ML-r2SCAN+rVV10 with HSE06 band edges predicts that P vacancy in GeP4Se7 [P-3m1] (in the growth that favours it most) (remark: further charges may be stable) has an E_form (EF at midgap) of -0.47 eV.

ML-DFT-r2SCAN gives the (150) surface of TaMn8Si2B9 [Cmcm] a specific surface energy of 2.17 J m⁻².

ML-DFT-r2SCAN gives La3Mn5Ag2PdRu3 [No. 65] a resistivity ρ at 300 K of 89 μΩ cm.

ML-DFT-HSE06 gives SrY2O4 [No. 12] an optical permittivity ε_opt of 3.52.

ML-r2SCAN+rVV10 with HSE06 band edges gives ML TiS3 on a Hf(0001) electrode (remark: this method failed a lab check) an electron Schottky barrier of -0.02 eV.

ML-r2SCAN with HSE06's shift predicts that melt-quenched amorphous TaMgON (28.4 at.% Ta, 9 at.% Mg, 28.2 at.% O and 34.5 at.% N) (remark: a learned potential made the glass; this method failed a lab check) has an estimated optical band gap (Tauc) of 3.22 eV.

ML-r2SCAN+rVV10 gives R-3m YOF(0001) on Pnma HfSi(001) (remark: this method failed a lab check) a work of interfacial separation of 0.78 J m⁻².

ML-DFT-r2SCAN predicts that melt-quenched amorphous aluminum magnesium tantalum silicon oxide (Mg/(Al+Mg+Ta+Si) = 0.29, Ta/(Al+Mg+Ta+Si) = 0.16, Si/(Al+Mg+Ta+Si) = 0.13) (remark: a learned potential made the glass) has a per-atom formation energy of -3.02 eV atom⁻¹.